{"formula": "NbIr3 on β-Ga2O3(001)", "xc": "ML-DFT-r2SCAN", "interface energy [J/m²]": 2.11}